Machine-learning estimates, not calculations

Compound & Functional & Work of separation [J/m²] \\
\hline
HfGeO$_4$(001) on top of GaAs(100) & ML-r2SCAN+rVV10 & 0.71 \\